Machine-learning estimates, not calculations

Calculations on substitutional Ge on the C site paired with a single Mn interstitial at nearest-neighbour distance in 4H-SiC [P63mc] with ML-HSE06 yield a Fermi-level-dependent binding energy at the valence band's top of 0.28 eV.

Calculations on a nearest-neighbor pair of a P atom occupying an Al site and Cl in place of one O atom in corundum (Al2O3) with ML-HSE06 yield an association energy for Cl_O(+1) + P_Al(0) → Cl_O–P_Al(+1) of 0.77 eV.

With ML-estimated HSE06, we obtain for Se at an O site next to Ti on the Hf site in HfO2 [Pca21] a reaction energy gain for Se_O(0) + Ti_Hf(-1) → Se_O–Ti_Hf(-1) of 0.65 eV.

With ML-estimated HSE06, we obtain for Ga on Si's site next to interstitial H in α-quartz SiO2 a binding energy (positive if they attract) (Ga_Si(-1) + H_i(+1) → Ga_Si–H_i(0)) of 1.81 eV.

Calculations on a nearest-neighbor pair of Mo on the Ga site and Cd in place of one Ga atom in wurtzite GaN [P63mc] with surrogate HSE06 yield a neutral binding energy of 2.66 eV.

With ML-estimated HSE06, we obtain for a vacancy of Ge next to interstitial Co in SiGe, ordered as zinc blende (the real alloy is random) a binding energy for v_Ge(-2) + Co_i(0) → v_Ge–Co_i(-2) of 2.17 eV.

Calculations on the Zr_Ga-Fe_i pair in zinc-blende GaAs with surrogate HSE06 yield an energy lowering upon pairing, Zr_Ga(+1) + Fe_i(+1) → Zr_Ga–Fe_i(+2) of -0.2 eV.

Calculations on Mo on Ga's site next to Na on Ga's site in β-Ga2O3 with ML-HSE06 yield a neutral complex dissociation energy of 4.47 eV.

Calculations on the Sn_Ga-Li_i complex in GaSb-I with estimated HSE06 yield a pair binding energy for a Fermi level at the conduction band's bottom of 0 eV.

With surrogate DFT-HSE06, we obtain for the complex formed by interstitial H and a substitutional vanadium dopant in diamond (C) a complex binding energy ((vanadium_C-H_i)^0 formed from vanadium_C^0 + H_i^0, isolated defects minus complex) of 1.9 eV.

Calculations on Zr on the Mg sublattice paired with B at a site normally held by Mg at nearest-neighbour distance in rock-salt MgO with estimated HSE06 yield a binding energy (positive if they attract) (between neutral defects) of 1.56 eV.

Calculations on a nearest-neighbor pair of a W atom occupying a Si site and Ta on the Hf site in HfSiO4 [I41/amd] with ML-HSE06 yield a binding energy (positive if they attract) (Fermi level at the valence band's top) of -0.59 eV.

With surrogate HSE06, we obtain for the Te-on-Ge substitution and the Cr_i defect on neighbouring sites in germanium a pair binding energy at total charge +2 of 0.35 eV.

With ML-HSE06, we obtain for the K_i-O_i pair in CaF2 [Fm-3m] a binding energy of the pair in charge state +1 of 0.35 eV.

With ML-predicted HSE06, we obtain for one Si atom in place of a host In atom as a nearest neighbour of a single Zn atom replacing Ga in In0.5Ga0.5As, with In and Ga in alternate (001) planes (the real alloy is mostly random) a fixed-charge binding energy for Si_In(+1) + Zn_Ga(-1) → Si_In–Zn_Ga(0) of 0.32 eV.

With estimated HSE06, we obtain for the Re_Zn-Na_i complex in zinc-blende ZnSe an energy lowering upon pairing, Re_Zn(+1) + Na_i(+1) → Re_Zn–Na_i(+2) of -0.26 eV.

With ML-estimated HSE06, we obtain for the 1NN complex of Mo on the Ga sublattice with the W-on-Ga substitution in zinc-blende GaP [F-43m] a binding energy with the Fermi level at the conduction band's bottom of 0.22 eV.

With ML-estimated HSE06, we obtain for substitutional Ti on the Sn sublattice next to Ti in place of one Sn atom in litharge-type SnO a binding energy for E_F pinned at the valence band's top of -0.01 eV.

With ML-predicted HSE06, we obtain for the Cu_Ti substitutional defect in the first coordination shell of one Ni atom in an interstitial position in tetragonal SrTiO3 [I4/mcm] a binding energy of the complex formed via Cu_Ti(-3) + Ni_i(0) → Cu_Ti–Ni_i(-3) of 0.6 eV.

Calculations on the 1NN complex of a single Mn atom replacing Al with Re on the Al sublattice in wurtzite AlN with ML-HSE06 yield a charge-conserving binding energy for Mn_Al(0) + Re_Al(+1) → Mn_Al–Re_Al(+1) of 1.1 eV.

With estimated HSE06, we obtain for Lu on B's site next to interstitial B in bulk hexagonal BN a binding energy (positive if they attract) (between neutral defects) of 2.07 eV.

Calculations on the first-neighbour pair formed by the Hf_W substitutional defect and the Li interstitial in 2H-WSe2 [P63/mmc] with ML-estimated HSE06 yield a binding energy, neutral complex from neutral partners of 1.77 eV.

Calculations on hafnium replacing a silicon atom next to a manganese atom occupying a silicon site in β-Si3N4 with ML-predicted HSE06 yield a charge-neutral pair binding energy of 0.27 eV.

With estimated HSE06, we obtain for Mg replacing a La atom next to interstitial Cu in rhombohedral LaAlO3 [R-3c] a binding energy (positive if they attract) (Mg_La(-1) + Cu_i(+3) → Mg_La–Cu_i(+2)) of 1.59 eV.

Calculations on Pd occupying one Si site next to substitutional In on the Si site in diamond cubic Si [Fd-3m] with ML-predicted HSE06 yield a binding energy of the 0 complex of 0.99 eV.

Calculations on substitutional Zr on the In site directly beside Ag substituting for In in bixbyite In2O3 with ML-predicted HSE06 yield a binding energy of the complex formed via Ag_In(0) + Zr_In(+1) → Ag_In–Zr_In(+1) of 0.22 eV.

Calculations on a single Fe interstitial immediately neighbouring the Ni interstitial in A-type La2O3 with ML-predicted HSE06 yield a reaction energy gain for Fe_i(0) + Ni_i(0) → Fe_i–Ni_i(0) of 0.42 eV.

With estimated HSE06, we obtain for Sn on the Ga site paired with substitutional Ta on the Ga sublattice in crystalline InGaZnO4, with Ga and Zn ordered in rows an equilibrium binding energy at the valence band's top of -0.59 eV.

Calculations on the La_Zn-Li_Zn pair in wurtzite ZnO with estimated HSE06 yield a binding energy evaluated at mid-gap of 0.64 eV.